Surrogate-model predictions

Compound  Functional  Remark  Work of separation [J/m²]
CuZn(110) on HfO2(101) (tetragonal zirconia structure)  ML-r2SCAN+rVV10  this method failed a lab check: a work of adhesion's change between two substrates  0.73
film of cubic NiAl(110) on rhombohedral BaTiF6(10-10)  ML-r2SCAN+rVV10  this method failed a lab check: work of separation  0.37
film of orthorhombic YCuS2(101) on orthorhombic Cs2S3(010)  ML-r2SCAN+rVV10  -  0.59
film of cubic Yb(100) on cubic YIr2(100)  ML-r2SCAN+rVV10  -  2.99
Cmcm Pd3S(001) on R-3m Ca2PI(10-14)  ML-r2SCAN+rVV10  this method failed a lab check: work of separation  1.6
P-3m1 NiTe2(0001) on Im-3m Fe(110)  ML-r2SCAN+rVV10  -  2.26
film of orthorhombic Mg2SiO4(100) on zircon-type ZrSiO4(110)  ML-r2SCAN+rVV10  -  0.82
R-3c Ni3C(01-12) on Im-3m Cs(110)  ML-r2SCAN+rVV10  -  1.19
Li(110) on Ta-ended Ta2N(0001) (ε-Fe2N structure)  ML-r2SCAN+rVV10  this method has passed no lab check, and failed one on pairs that react  2.26
interface between Cu(001) and WSi2(110)  ML-r2SCAN+rVV10  this method has passed no lab check, and failed one on pairs that react  3.44
film of rock-salt LiF(100) on matlockite-type PbBrF(001)  ML-r2SCAN+rVV10  -  0.21
film of tetragonal WSi2(001) on SiO2(100) (I-42d)  ML-r2SCAN+rVV10  this method failed a lab check: work of separation  2.31
film of pyrochlore Bi2Ir2O7(111) on hexagonal Tc(0001)  ML-r2SCAN+rVV10  -  3.43
film of hexagonal Zn(0001) on tetragonal InBi(102)  ML-r2SCAN+rVV10  -  0.68
film of rhombohedral Sr3P2O8(01-12) on rhombohedral ZnPtF6(01-12)  ML-r2SCAN+rVV10  -  0.8
film of tetragonal Co2B(101) on orthorhombic Ag2BaSnS4(010)  ML-r2SCAN+rVV10  this method failed a lab check: work of separation  1.59